Rough figures, taken from calculations and perturbed at random.

Property: E_seg (relative to bulk InP); system: a substitutional Bi impurity (As or P site) at the In₀.₅Ga₀.₅As/InP(001) interface (at a coverage of 1.43 × 10¹⁴ atoms cm⁻²); approximate r²SCAN value: -0.10 eV.
Modelling the Si₀.₅Ge₀.₅/Si(111) heterojunction with Sb on an interfacial Ge or Si site (at a coverage of 1.95 × 10¹⁴ atoms cm⁻²) (remark: the alloy is an ordered stand-in) with approximate r²SCAN, one finds that the E(impurity in Si₀.₅Ge₀.₅) − E(impurity in Si) is 0.29 eV.
For the interface segregation energy E_seg with respect to bulk Ge for B in place of Ge at the interface of GaAs on Ge(110) (1.46×10¹⁴ per cm²), the approximate HSE06 value is 0.09 eV.
The approximate r2SCAN (VASP, on a learned potential's structure, coarse mesh) prediction for the energy of segregation per defect of the Σ5(100) twist GB of Cu with its roomy and tight lattice sites both vacant is about -0.27 eV.
The approximate HSE06 functional places the metastable (0/-) level's depth below the conduction band minimum for F on O's site next to Y on Hf's site in HfO2 (Pca21) at -0.50 eV.
The partitioning energy (bulk In₀.₂₅Ga₀.₇₅N minus bulk GaN) obtained with approximate HSE06 for selenium occupying the nitrogen site at the boundary between the In₀.₂₅Ga₀.₇₅N layer and the underlying GaN(0001) (at a coverage of 2.85 × 10¹⁴ atoms cm⁻²) is about -0.3 eV.
